Approximate values from a learned model for materials that may not exist.

Zn solute in hcp Co at 450 K | ML-r²SCAN | free energy of segregation to grain boundaries -0.13 eV
Ga solute in Al at 400 K | ML-r²SCAN | free energy of segregation to grain boundaries -0.24 eV
Ba in Mo at 550 K | ML-r²SCAN | free energy of segregation to grain boundaries -2.55 eV
I solute in Ag at 400 K | ML-r²SCAN | free energy of segregation to grain boundaries -0.70 eV
Cr solute in Ti at 850 K | ML-r²SCAN | free energy of segregation to grain boundaries -0.19 eV
Mn in hcp Co at 550 K | ML-r²SCAN | free energy of segregation to grain boundaries -0.22 eV
Rh solute in Al at 500 K | ML-r²SCAN | free energy of segregation to grain boundaries -0.51 eV
Ga solute in Cu at 650 K | ML-r²SCAN | free energy of segregation to grain boundaries -0.23 eV